Y2PtSb2 (R3m) by ML-DFT (r2SCAN) => CIELAB lightness 73
LaCo5Ge2 (Immm) by ML-DFT (r2SCAN) => CIELAB lightness 80
Ti3SiTcRu3 (Pmm2) by ML-DFT (r2SCAN) => CIELAB lightness 81
Nb2VPt (P42/mmc) by ML-DFT (r2SCAN) => CIELAB lightness 84
Mn9Cr8Fe3W8 (R-3m) by ML-DFT (r2SCAN) => CIELAB lightness 81
TiHf2Ga2 (Pmmn) by ML-DFT (r2SCAN) => CIELAB lightness 75
Ba2RuTeSi2 (P-4m2) by ML-r2SCAN+rVV10 => CIELAB lightness 64
SrCu6Si2 (P4/mmm) by ML-DFT (r2SCAN) => CIELAB lightness 80
PdRhCoS4 (Imma) by ML-DFT (r2SCAN) => CIELAB lightness 73
MnV4CoC5 (C2/m) by ML-DFT (r2SCAN) => CIELAB lightness 77
La6AgIr2Pt6Au3 (Fdd2) by ML-DFT (r2SCAN) => CIELAB lightness 76
YNi4Sn (Cmmm) by ML-DFT (r2SCAN) => CIELAB lightness 81
Sc2Co3Ge (R-3m) by ML-DFT (r2SCAN) => CIELAB lightness 80
Sr2MnPdN (P4/mmm) by ML-DFT (r2SCAN) => CIELAB lightness 70
RhGaZnIn (F-43m) by ML-DFT (r2SCAN) => CIELAB lightness 79
Y5Ge3C (P63/mcm) by ML-DFT (r2SCAN) => CIELAB lightness 72